Surrogate-model predictions:

## BiGaMgO4 (Imma)
ML-DFT (r2SCAN) results
m*_pol (electron): 0.68 m0

## Bi2Cl4InScSe4 (Pbca)
ML-r2SCAN+rVV10 and r2SCAN results
m*_pol (electron): 1.02 m0

## Bi2CdSe4 (Fd-3m)
ML-r2SCAN+rVV10 and r2SCAN results
m*_pol (electron): 0.162 m0

## Zn3Si2O7 (Cmc21)
ML-DFT (r2SCAN) results
m*_pol (electron): 0.58 m0

## PdSeO4 (C2/c)
ML-DFT (r2SCAN) results
m*_pol (electron): 5.0 m0

## Ag7Cu8F27Pd (P63/mmc)
ML-DFT (r2SCAN) results
m*_pol (electron): 8.0 m0

## B2Ba2MgO6 (R-3m)
ML-DFT (r2SCAN) results
m*_pol (electron): 2.15 m0

## ordered Mg0.75Hg0.25Se (Pmn21)
ML-r2SCAN+rVV10 and r2SCAN results
m*_pol (electron): 0.228 m0

## O12P4Pb3V2 (R-3)
ML-DFT (r2SCAN) results
m*_pol (electron): 1.99 m0

## HoKO2 (R-3m)
ML-DFT (r2SCAN) results
m*_pol (electron): 1.15 m0

## Al14O24Sr3 (Cm)
ML-DFT (r2SCAN) results
m*_pol (electron): 0.77 m0

## Ca5Ga4S10 (Fmm2)
ML-r2SCAN+rVV10 and r2SCAN results
m*_pol (electron): 1.46 m0